# Learned estimates of DFT results for possibly hypothetical materials (not simulated directly)

* MgV$_2$O$_3$ in P2$_1$, No. 4: ML-r²SCAN0 static dielectric constant 10.0
* LaY$_2$Sb$_3$O$_9$ in Pmmn, No. 59: ML-r2SCAN static dielectric constant 14.8
* NaTlBaO$_3$ in Cc, No. 9: ML-r2SCAN static dielectric constant 17.5
* BaMg(PO$_4$)F in P$\bar{1}$, No. 2: ML-r2SCAN static dielectric constant 9.4